Machine-learning estimates, not calculations

{"formula": "cubic Nb₃Pt (110) deposited on tetragonal potassium tetrachloropalladate(II) (001)", "xc": "ML-r2SCAN+rVV10", "remark": "this method failed a lab check: work of separation", "work of separation W_sep [J m-2]": 1.89}
{"formula": "R-3m Bi2Te2S(0001) on Pca21 ZrO2(100)", "xc": "ML-r2SCAN+rVV10", "work of separation W_sep [J m-2]": 0.33}
{"formula": "orthorhombic zirconium monosilicide (111) deposited on cubic niobium (100)", "xc": "ML-r2SCAN+rVV10", "work of separation W_sep [J m-2]": 3.48}
{"formula": "hexagonal Hf₅Al₃N (0001) deposited on orthorhombic zirconium monogermanide (001)", "xc": "ML-r2SCAN+rVV10", "work of separation W_sep [J m-2]": 3.23}
{"formula": "rhombohedral Ti₅Al₂C₃ (0001) deposited on orthorhombic aluminum tetraoxycarbide (110)", "xc": "ML-r2SCAN+rVV10", "remark": "this method failed a lab check: work of separation", "work of separation W_sep [J m-2]": 1.84}
{"formula": "film of gallium (010) on rock salt-type lithium chloride (110)", "xc": "ML-r2SCAN+rVV10", "remark": "this method failed a lab check: a work of adhesion's change between two substrates", "work of separation W_sep [J m-2]": 0.29}
{"formula": "orthorhombic lanthanum scandate (100) deposited on cubic calcium oxide (100)", "xc": "ML-r2SCAN+rVV10", "work of separation W_sep [J m-2]": 1.07}
{"formula": "rhombohedral RbSmO₂ (0001) deposited on trigonal cadmium metaarsenate (101̄1)", "xc": "ML-r2SCAN+rVV10", "work of separation W_sep [J m-2]": 0.72}
{"formula": "cubic VIr₃ (111) deposited on monoclinic lutetium pyrosilicate (110)", "xc": "ML-r2SCAN+rVV10", "remark": "this method failed a lab check: work of separation", "work of separation W_sep [J m-2]": 1.32}
{"formula": "hexagonal yttrium disilicide (112̄0) deposited on tetragonal molybdenum dioxide (100)", "xc": "ML-r2SCAN+rVV10", "work of separation W_sep [J m-2]": 1.09}
{"formula": "trigonal zirconium ditelluride (0001) deposited on hexagonal sodium antimonide (101̄0)", "xc": "ML-r2SCAN+rVV10", "remark": "this method failed a lab check: work of separation", "work of separation W_sep [J m-2]": 0.43}
{"formula": "tetragonal protactinium (110) deposited on orthorhombic SrCaGe (001)", "xc": "ML-r2SCAN+rVV10", "remark": "this method failed a lab check: work of separation", "work of separation W_sep [J m-2]": 1.72}
{"formula": "orthorhombic Ru₅Si₃ (110) deposited on cubic strontium fluoride (110)", "xc": "ML-r2SCAN+rVV10", "remark": "this method failed a lab check: work of separation", "work of separation W_sep [J m-2]": 0.95}
{"formula": "cubic yttrium platinum antimonide (100) deposited on tetragonal barium titanate (100)", "xc": "ML-r2SCAN+rVV10", "work of separation W_sep [J m-2]": 1.31}
{"formula": "orthorhombic Pd₃Te₂ (010) deposited on tetragonal dinickel boride (101)", "xc": "ML-r2SCAN+rVV10", "work of separation W_sep [J m-2]": 2.74}
{"formula": "orthorhombic SRO (100) deposited on cubic aluminum (100)", "xc": "ML-r2SCAN+rVV10", "work of separation W_sep [J m-2]": 2.29}
{"formula": "film of Cu₃Au (111) on wolframite-type magnesium tungstate (010)", "xc": "ML-r2SCAN+rVV10", "remark": "this method failed a lab check: a work of adhesion's change between two substrates", "work of separation W_sep [J m-2]": 0.67}
{"formula": "tetragonal barium trisulfide (101) deposited on hexagonal yttrium fluorosulfide (0001)", "xc": "ML-r2SCAN+rVV10", "work of separation W_sep [J m-2]": 0.81}
{"formula": "tetragonal CuPN₂ (101) deposited on cubic cadmium selenide (110)", "xc": "ML-r2SCAN+rVV10", "work of separation W_sep [J m-2]": 1.07}
{"formula": "hexagonal molybdenum phosphide (101̄0) deposited on cubic niobium-tin (110)", "xc": "ML-r2SCAN+rVV10", "work of separation W_sep [J m-2]": 4.07}
{"formula": "Sr(111) on ZrO2(−111) (baddeleyite structure)", "xc": "ML-r2SCAN+rVV10", "remark": "this method failed a lab check: a work of adhesion's change between two substrates", "work of separation W_sep [J m-2]": 1.01}
{"formula": "cubic lead telluride (100) deposited on tetragonal barium orthostannate (001)", "xc": "ML-r2SCAN+rVV10", "work of separation W_sep [J m-2]": 0.49}
{"formula": "tetragonal titanium aluminide (101) deposited on tetragonal Gd₂BiO₂ (101)", "xc": "ML-r2SCAN+rVV10", "work of separation W_sep [J m-2]": 1.76}
{"formula": "hexagonal titanium (0001) deposited on titanium dioxide (110) (P4₂/mnm)", "xc": "ML-r2SCAN+rVV10", "remark": "this method failed a lab check: work of separation", "work of separation W_sep [J m-2]": 3.79}